crystal	theory	remark	barrier height Φ$_{Bn}$ [eV]
monoclinic Pt$_5$Se$_4$(001)/cubic KMgF$_3$(100)	ML-r²SCAN+rVV10 with HSE06 band edges	this method failed a lab check	5.4